Learned estimates of DFT results for known or invented materials (not first-principles results)

Na<sub>2</sub>MgTe<sub>2</sub> (Amm2) / ML-r²SCAN / highest lattice vibrational frequency: 293 cm-1
CsSr<sub>3</sub>RuO<sub>6</sub> (R-3c) / ML-r²SCAN / highest lattice vibrational frequency: 631 cm-1
TlV<sub>3</sub>O<sub>8</sub> (P2<sub>1</sub>/m) / ML-r²SCAN / highest lattice vibrational frequency: 1060 cm-1
ZrNb(AsO4)3 (R3c) / ML-r²SCAN / highest lattice vibrational frequency: 1044 cm-1
MgTiSi2BiSe6 (P-1) / ML-r²SCAN / highest lattice vibrational frequency: 484 cm-1
Ca<sub>3</sub>Ga<sub>4</sub>S<sub>9</sub> (Cmm2) / ML-r²SCAN / highest lattice vibrational frequency: 426 cm-1
ScAg3Te3 (R-3) / ML-r2SCAN+rVV10 / highest lattice vibrational frequency: 221 cm-1
Mg<sub>16</sub>Se<sub>13</sub>S<sub>3</sub> (P6<sub>3</sub>/mmc) / ML-r²SCAN / highest lattice vibrational frequency: 363 cm-1
YHfGa<sub>2</sub>F<sub>2</sub> (C2/m) / ML-r²SCAN / highest lattice vibrational frequency: 412 cm-1
Dy(LiCO<sub>2</sub>)<sub>3</sub> (R3m) / ML-r²SCAN / highest lattice vibrational frequency: 1802 cm-1
Mg<sub>3</sub>Sc<sub>4</sub>O<sub>9</sub> (R3) / ML-r²SCAN / highest lattice vibrational frequency: 736 cm-1
Al<sub>2</sub>Se<sub>3</sub>O<sub>12</sub> (Pbcn) / ML-r²SCAN / highest lattice vibrational frequency: 1045 cm-1